At the ML-r2SCAN+U+rVV10 level, MnN2·4H2O in P2_1/c, No. 14 shows a conduction-band effective mass of 2.76 mₑ.